Machine-learning estimates, not calculations

At the ML-r2SCAN+rVV10 level, Mo2C(010) on top of KLaTe2(10-11) (remark: this method failed a lab check: work of separation) shows a work of separation of 1.45 J/m².
At the ML-r2SCAN+rVV10 level, IrO2(110) on top of CoSi(110) shows a work of separation of 2.96 J/m².
According to ML-r2SCAN+rVV10, WO3(001) on top of NaMgF3(010) has a work of separation of 0.4 J/m².
According to ML-r2SCAN+rVV10, ScAl3(111) on top of TiSi2(001) [Fddd] has a work of separation of 2.94 J/m².
According to ML-r2SCAN+rVV10, Hf5Si3(10-10) on top of tetragonal BaTiO3(110) (remark: this method failed a lab check: work of separation) has a work of separation of 2.6 J/m².
According to ML-r2SCAN+rVV10, TiB2(0001) on top of VIr3(110) has a work of separation of 6.62 J/m².
According to ML-r2SCAN+rVV10, ZnGeAs2(101) on top of monoclinic Ga2O3(100) has a work of separation of 0.38 J/m².
According to ML-r2SCAN+rVV10, K3OI(110) on top of Cs2SnCl6(110) has a work of separation of 0.28 J/m².
At the ML-r2SCAN+rVV10 level, Mo3Te4(10-11) on top of BaHCl(001) (remark: this method failed a lab check: work of separation) shows a work of separation of 0.29 J/m².
According to ML-r2SCAN+rVV10, ZnGa2O4(001) covered by Ba(110) (remark: this method failed a lab check: a work of adhesion's change between two substrates) has a work of separation of 1.67 J/m².
According to ML-r2SCAN+rVV10, Pm-3m TiRe(100) on P42/mnm MgF2(101) (remark: this method failed a lab check: work of separation) has a work of separation of 0.74 J/m².
At the ML-r2SCAN+rVV10 level, BaSnO3(100) on top of KTaO3(100) shows a work of separation of 1.19 J/m².